Estimates only: a machine-learned model predicted what each named method would give, and no value below is a calculation or measurement. Some random noise has been added.

Method: ML-estimated HSE; property: binding energy (positive if they attract) (between neutral defects); structure: Au on Si's site next to P on Si's site in zinc-blende SiGe (F-43m, an ordered alloy); value: 1.1 eV.
In the case of the Zr–Al complex (Zr_Ge–Al_Ge) in diamond-cubic germanium (Fd-3m), the association energy (positive means attraction) for neutral defects from ML-estimated HSE is 0.1 eV.
For reference, the ML-estimated HSE binding energy for neutral pair from neutral constituents (energy cost of separating the pair) for the Nb_{i}-Be_{Si} associate in Si is 2.4 eV.
For a vacancy with three P on neighbouring lattice sites in diamond-cubic Ge (Fd-3m) with an extra manganese atom between lattice sites attached, the incremental binding energy (separate cluster and interstitial minus the combined complex, all neutral) expected from ML-estimated HSE is about 4.2 eV.
The entry for a dopant-vacancy complex of composition SeV in diamond-cubic Ge with gold at an interstitial site attached records the ML-estimated HSE interstitial binding energy (relative to the existing neutral cluster and a distant neutral interstitial, positive if bound) as 4.36 eV.
Checked the ML-estimated HSE binding energy (positive if they attract) (between neutral defects) for a defect pair of silver in an interstitial position and a substitutional titanium atom in germanium (Ge) and got about 1.75 eV.
According to ML-estimated HSE, the cumulative binding energy for the dopant-decorated vacancy Ga2Zn2V in α-germanium (remark: all defects neutral) equals 3.03 eV.
ML-estimated HSE predicts the full dissociation energy (cost of separating the cluster into a vacancy and individual dopants, all neutral) for a vacancy decorated with two B and two Zn on adjacent substitutional sites in diamond cubic silicon to be 4.40 eV.
The ML-estimated HSE data give the interstitial trapping energy for an extra titanium atom between lattice sites held at a vacancy decorated with three Ga on adjacent substitutional sites in diamond cubic Si (#227) (remark: all defects neutral) as 2.17 eV.
What does ML-estimated HSE give for the binding energy of the complex (isolated defects minus complex) for neutral pair from neutral constituents of interstitial Pt next to interstitial Sc in diamond cubic Si (Fd-3m)? 0.85 eV.
System: the cadmium–cadmium complex (CdSi–CdGe) in zincblende GeSi (ordered alloy); functional: ML-estimated HSE; binding energy of the complex (positive means attraction) for neutral defects: 1.1 eV.
Result for Sb on the Ge site neighboring Pd on the Si site in zinc-blende SiGe (#216, ordered alloy), ML-estimated HSE level, binding energy (positive if they attract) (between neutral defects): 1.9 eV.
System: niobium at an interstitial site held at a dopant-vacancy complex of composition Al2V in diamond cubic Si (Fd-3m) (remark: all defects neutral); functional: ML-estimated HSE; binding energy of the added interstitial: 2.2 eV.
Within the ML-estimated HSE approximation, the sequential binding energy (energy with which the preformed neutral cluster holds one further neutral interstitial) for diamond-cubic Ge containing a single lithium interstitial attached to a vacant site bordered by one C in substitutional positions takes the value about 2.4 eV.
